Values estimated by a neural network for materials that may not exist (not calculations):

At the ML-r2SCAN+rVV10 level, LaB6 (111) (calcium hexaboride structure) covered by TiN (001) (remark: this method failed a lab check) shows a W_sep of 1.2 J m⁻².

According to ML-DFT-r2SCAN, Ba2O6SSr (#225) has a compression modulus of 116 GPa.

At the ML-r2SCAN+rVV10 level, CsI8In4La (#82) shows a predicted band gap of 2.3 eV.

According to ML-DFT-r2SCAN, In2MgSr (#63) has a predicted band gap of 0.0 eV.

At the ML model of a dielectric-dependent hybrid + spin-orbit coupling level, a KTaO3/KTa0.75Sb0.25O3 heterostructure (substrate: KTaO3(001)) (remark: this method failed a lab check) shows a VBM of KTaO3 relative to KTa0.75Sb0.25O3 of 0.2 eV.

According to ML-r2SCAN+rVV10, Nb0.1Te0.9 glass (remark: a learned potential made the glass) has a mass density (ρ) of 5.7 g/cm³.

At the ML-DFT-HSE06 level, Se63Sb18S13As6 glass (remark: a learned potential made the glass) shows a predicted electronic band gap ignoring tail states of 1.7 eV.

According to ML-DD-RSH-CAM, scandium on the oxygen site (Sc_O) in Bi2O11Ra6 (#15) (remark: further charges may be stable) has a trap level E_t − E_v (0/-) of 3.2 eV.

According to ML-DFT-r2SCAN, AlN4SbZn2 (#31) (temperature: 300) has a direction-averaged phonon thermal conductivity of the isotopically pure crystal at 300 K from the Boltzmann transport equation with r2SCAN of 53 W/(m K).

At the ML-r2SCAN with HSE06 band edges level, a vacancy on the bismuth sublattice (V_Bi) in Bi2BrO4Sc (#123) (at the chemical potential limit most favorable to the defect) (remark: further charges may be stable) shows a defect formation enthalpy with the Fermi energy at midgap of 3.2 eV.

According to ML-r2SCAN+rVV10 with HSE06 band edges, TbAs (100) deposited on cubic C (100), lattice match 4 (remark: this method failed a lab check; 4f levels left out) has a Schottky barrier to the conduction band of 4.3 eV.

According to ML-r2SCAN+rVV10, VTc (110) deposited on Cu2ZnSnS4 (100) (remark: this method failed a lab check) has a W_sep of 2.8 J m⁻².

At the ML-DFT-r2SCAN level, TlAgHgSe3 (Cm) shows a G of 12 GPa.

According to ML-r2SCAN+rVV10, bilayer PdAsTe (remark: this method failed a lab check) has a work of separation W_sep of 0.53 J m⁻².

At the ML-r2SCAN, quasi-harmonic to first order level, B3CoGa (#63) shows a r²SCAN orientation-averaged coefficient of linear thermal expansion at 300 K of 10 ppm/K.

According to ML-r2SCAN with HSE06's shift, amorphous As55Ge26Te19 (remark: a learned potential made the glass; this method failed a lab check) has a predicted Tauc optical gap of 0.6 eV.

According to ML-DFT-r2SCAN, Ba6O3NF2 (C2/m) has a compression modulus of 60 GPa.

According to ML-DFT-PBEsol, a (001)-oriented surface of TcZr3 (#71) has an E_surf of 1.9 J m⁻².

At the ML-DFT-r2SCAN level, Bi8Rh5 (#2) shows a plasma energy ħω_p of 2.6 eV.

At the ML-r2SCAN+rVV10 level, Ba2HgSe2 (#132) shows a G of 15 GPa.

At the ML-r2SCAN+rVV10 with HSE06 band edges level, a film of NaBr (100) on tetragonal BaTiO3 (210), lattice match 2 shows a VBM of NaBr relative to BaTiO3 of -0.5 eV.

At the ML-DFT-r2SCAN level, O10S3Sr (#1) shows a G of 13 GPa.

At the ML-DFT-r2SCAN level, N4NaSi6 (#9) shows a ΔE_f of -0.8 eV atom⁻¹.

At the ML-HSE06 + spin-orbit coupling level, an InP/AlAs0.4375P0.5Sb0.0625 heterostructure (substrate: InP(001)) (remark: this method failed a lab check) shows a CBM of AlAs0.4375P0.5Sb0.0625 relative to InP of 0.1 eV.

According to ML-G0W0 with spin-orbit coupling, InK2SbTe4Zr (#14) has a predicted band gap of 0.8 eV.

According to ML-r2SCAN+rVV10, Nb2C (100) deposited on YNbO4 (010) (remark: this method failed a lab check) has a W_sep of 1.8 J m⁻².

According to ML-DFT-r2SCAN, LiO3S (#14) has a static relative permittivity of 4.8.

According to ML-DD-RSH-CAM, lithium on the magnesium site (Li_Mg) in MgCN2 (magnesium cyanamide) (#166) (remark: further charges may be stable) has a trap level E_t − E_v (0/-) of 1.1 eV.

At the ML-r2SCAN+rVV10 level, B44C38N18 glass (ρ = 2.304 g/cm³) (remark: a learned potential made the glass) shows a per-atom formation energy of -0.1 eV atom⁻¹.

According to ML-DFT-r2SCAN, amorphous C85Na15 oxide (remark: a learned potential made the glass) has a total dielectric constant (electronic + ionic) of 5.5.

At the ML-r2SCAN+rVV10 level, monolayer BiOCl on Cu(111) shows a work of separation without relaxation of 0.4 J m⁻².

According to ML-r2SCAN+rVV10, Cu and Hg on each other's sites in Cu2HgGeTe4 (I-42m) (charge: 0) has an antisite pair formation energy (nearby sites) of 0.2 eV.